Values estimated by a neural network for real and hypothetical materials (not first-principles results)

We ran an ML model of the study of a defect (r2SCAN+rVV10, against HSE06's band edges) on interstitial Fe (Fe$_\text{i}$) in rhombohedral HgGaSbTe (R3m, No. 160) (remark: further charges may be stable) and found that its ΔH$_{f}$ of the defect at E$_{F}$ = E$_{VBM}$ + E$_{g}$/2 in its most favorable growth limit is 1.88 eV.
When an In-on-Cd substitution (InCd) in tetragonal Mg$_{2}$CdZn$_{2}$Te$_{5}$ (I$\bar{4}$m2, No. 119) (at the allowed chemical potentials that minimize its formation energy) is calculated with ML-r2SCAN+rVV10 with HSE06 band edges (remark: further charges may be stable), the E$_{form}$ (E$_{F}$ at midgap) is 0.22 eV.
We ran ML-r2SCAN with HSE06 band edges on a Sb-site vacancy (VSb) in orthorhombic Sb$_{2}$O$_{3}$ (antimony sesquioxide) (Pbcn, No. 60) (at the allowed chemical potentials that minimize its formation energy) (remark: further charges may be stable) and found that its E$_{form}$ (E$_{F}$ at midgap) is 2.05 eV.
We ran ML-r2SCAN with HSE06 band edges on a Ge-site vacancy (VGe) in orthorhombic PbGe$_{3}$O$_{8}$ (Immm, No. 71) (at the allowed chemical potentials that minimize its formation energy) (remark: further charges may be stable) and found that its E$_{form}$ (E$_{F}$ at midgap) is 7.52 eV.
We ran ML-r2SCAN with HSE06 band edges on I on H's site in MgO6H12I8 (P-1) (in the growth that favours it most) (remark: further charges may be stable) and found that its E$_{form}$ (E$_{F}$ at midgap) is 1.56 eV.
We ran ML-r2SCAN with HSE06 band edges on Ho vacancy in HoTaO4 (I41/amd) (in the growth that favours it most) (remark: further charges may be stable) and found that its E$_{form}$ (E$_{F}$ at midgap) is 2.54 eV.
When interstitial H in CuInTe2 (I-42d) is calculated with an ML model of the study of a defect (r2SCAN, against HSE06's band edges) (remark: further charges may be stable), the ΔH$_{f}$ of the defect at E$_{F}$ = E$_{VBM}$ + E$_{g}$/2 in its most favorable growth limit is 1.92 eV.
When a La-on-Sr substitution (LaSr) in orthorhombic Sr$_{3}$In$_{2}$P$_{4}$ (Pnnm, No. 58) (at the allowed chemical potentials that minimize its formation energy) is calculated with ML-r2SCAN+rVV10 with HSE06 band edges (remark: further charges may be stable), the E$_{form}$ (E$_{F}$ at midgap) is 0.14 eV.
We ran ML-r2SCAN with HSE06 band edges on a La-on-Ca substitution (LaCa) in triclinic CaZr(PO$_{4}$)$_{2}$ (P$\bar{1}$, No. 2) (at the allowed chemical potentials that minimize its formation energy) (remark: further charges may be stable) and found that its E$_{form}$ (E$_{F}$ at midgap) is -0.48 eV.
When As on Ge's site in Ge4SeS3 (P-1) is calculated with an ML model of the study of a defect (r2SCAN+rVV10, against HSE06's band edges) (remark: further charges may be stable), the ΔH$_{f}$ of the defect at E$_{F}$ = E$_{VBM}$ + E$_{g}$/2 in its most favorable growth limit is 1.14 eV.
We ran ML-r2SCAN with HSE06 band edges on Ca on In's site in InN (P63mc) (in the growth that favours it most) (remark: further charges may be stable) and found that its E$_{form}$ (E$_{F}$ at midgap) is 2.07 eV.
We ran ML-r2SCAN+rVV10 with HSE06 band edges on a Ta-on-Mg substitution (TaMg) in trigonal SrMg$_{2}$As$_{2}$ (P$\bar{3}$m1, No. 164) (at the allowed chemical potentials that minimize its formation energy) (remark: further charges may be stable) and found that its E$_{form}$ (E$_{F}$ at midgap) is 1.59 eV.
When interstitial O in CaCeGeO5 (C2/c) is calculated with an ML model of the study of a defect (r2SCAN, against HSE06's band edges) (remark: further charges may be stable), the ΔH$_{f}$ of the defect at E$_{F}$ = E$_{VBM}$ + E$_{g}$/2 in its most favorable growth limit is 2.13 eV.
We ran ML-r2SCAN with HSE06 band edges on interstitial H in Hf3ZrO8 (P1) (in the growth that favours it most) (remark: further charges may be stable) and found that its E$_{form}$ (E$_{F}$ at midgap) is 1.12 eV.
When an O-site vacancy (VO) in rhombohedral SrCaGeO$_{4}$ (R$\bar{3}$, No. 148) (at the allowed chemical potentials that minimize its formation energy) is calculated with ML-r2SCAN with HSE06 band edges (remark: further charges may be stable), the E$_{form}$ (E$_{F}$ at midgap) is 0.85 eV.
We ran ML-r2SCAN+rVV10 with HSE06 band edges on Ni on Sn's site in Pt2SnS6 (C2/m) (in the growth that favours it most) (remark: further charges may be stable) and found that its E$_{form}$ (E$_{F}$ at midgap) is 0.90 eV.
When a N-on-O substitution (NO) in tetragonal BiCuOSe (bismuth copper selenium oxide) (P4/nmm, No. 129) (at the allowed chemical potentials that minimize its formation energy) is calculated with ML-r2SCAN+rVV10 with HSE06 band edges (remark: further charges may be stable), the E$_{form}$ (E$_{F}$ at midgap) is 2.52 eV.
When an I-on-S substitution (IS) in orthorhombic TlTaS$_{3}$ (Pnma, No. 62) (at the allowed chemical potentials that minimize its formation energy) is calculated with ML-r2SCAN with HSE06 band edges (remark: further charges may be stable), the E$_{form}$ (E$_{F}$ at midgap) is 0.56 eV.
When a Nb-on-Hf substitution (NbHf) in monoclinic HfSnSi$_{2}$O$_{7}$ (C2, No. 5) (at the allowed chemical potentials that minimize its formation energy) is calculated with ML-r2SCAN with HSE06 band edges (remark: further charges may be stable), the E$_{form}$ (E$_{F}$ at midgap) is 1.22 eV.
We ran ML-r2SCAN with HSE06 band edges on interstitial H (H$_\text{i}$) in hexagonal YF$_{3}$ (yttrium(III) fluoride) (P6$_{3}$/m, No. 176) (at the allowed chemical potentials that minimize its formation energy) (remark: further charges may be stable) and found that its E$_{form}$ (E$_{F}$ at midgap) is 1.78 eV.
When N on O's site in RbSn2(PO4)3 (R-3) (in the growth that favours it most) is calculated with ML-r2SCAN with HSE06 band edges (remark: further charges may be stable), the E$_{form}$ (E$_{F}$ at midgap) is 2.70 eV.
When Mg on Zn's site in BaMg9Zn7S17 (Cm) (in the growth that favours it most) is calculated with ML-r2SCAN+rVV10 with HSE06 band edges (remark: further charges may be stable), the E$_{form}$ (E$_{F}$ at midgap) is -0.06 eV.
We ran ML-r2SCAN+rVV10 with HSE06 band edges on a Ga-site vacancy (VGa) in triclinic InGa$_{2}$Si$_{2}$BP$_{4}$ (P$\bar{1}$, No. 2) (at the allowed chemical potentials that minimize its formation energy) (remark: further charges may be stable) and found that its E$_{form}$ (E$_{F}$ at midgap) is 2.82 eV.
We ran an ML model of the study of a defect (r2SCAN+rVV10, against HSE06's band edges, with one trapped carrier's self-interaction removed) on a Ni-on-Mg substitution (NiMg) in orthorhombic Mg$_{2}$CdTe$_{3}$ (Cmc2$_{1}$, No. 36) (remark: further charges may be stable) and found that its ΔH$_{f}$ of the defect at E$_{F}$ = E$_{VBM}$ + E$_{g}$/2 in its most favorable growth limit is 0.88 eV.
We ran an ML model of the study of a defect (r2SCAN, against HSE06's band edges) on interstitial H (H$_\text{i}$) in monoclinic Ca$_{2}$Ru$_{3}$O$_{8}$ (C2/m, No. 12) (remark: further charges may be stable) and found that its ΔH$_{f}$ of the defect at E$_{F}$ = E$_{VBM}$ + E$_{g}$/2 in its most favorable growth limit is 0.55 eV.
We ran ML-r2SCAN with HSE06 band edges on a Sb interstitial (Sb$_\text{i}$) in triclinic Ba$_{3}$Zn$_{7}$SiSb$_{2}$As$_{6}$ (P$\bar{1}$, No. 2) (at the allowed chemical potentials that minimize its formation energy) (remark: further charges may be stable) and found that its E$_{form}$ (E$_{F}$ at midgap) is 2.51 eV.
We ran ML-r2SCAN with HSE06 band edges on an In-on-Y substitution (InY) in monoclinic YWN$_{3}$ (C2/c, No. 15) (at the allowed chemical potentials that minimize its formation energy) (remark: further charges may be stable) and found that its E$_{form}$ (E$_{F}$ at midgap) is 1.93 eV.
We ran ML-r2SCAN+rVV10 with HSE06 band edges on a S-on-Te substitution (STe) in trigonal BiGeTe$_{3}$ (P$\bar{3}$1m, No. 162) (at the allowed chemical potentials that minimize its formation energy) (remark: further charges may be stable) and found that its E$_{form}$ (E$_{F}$ at midgap) is 0.20 eV.
We ran ML-r2SCAN with HSE06 band edges on Tb on Zn's site in Zn2GeSnP4 (I-4) (in the growth that favours it most) (remark: further charges may be stable) and found that its E$_{form}$ (E$_{F}$ at midgap) is 2.25 eV.
We ran ML-r2SCAN+rVV10 with HSE06 band edges on interstitial H (H$_\text{i}$) in monoclinic YScSe$_{3}$ (C2/m, No. 12) (at the allowed chemical potentials that minimize its formation energy) (remark: further charges may be stable) and found that its E$_{form}$ (E$_{F}$ at midgap) is 1.26 eV.
When a Ba-on-Bi substitution (BaBi) in trigonal BiSiBO$_{5}$ (P3$_{1}$, No. 144) is calculated with an ML model of the study of a defect (r2SCAN, against HSE06's band edges, with one trapped carrier's self-interaction removed) (remark: further charges may be stable), the ΔH$_{f}$ of the defect at E$_{F}$ = E$_{VBM}$ + E$_{g}$/2 in its most favorable growth limit is 0.13 eV.
When a Si-on-Se substitution (SiSe) in monoclinic Sr$_{2}$Ge$_{2}$Se$_{5}$ (P2$_{1}$/c, No. 14) (at the allowed chemical potentials that minimize its formation energy) is calculated with ML-r2SCAN+rVV10 with HSE06 band edges (remark: further charges may be stable), the E$_{form}$ (E$_{F}$ at midgap) is 2.68 eV.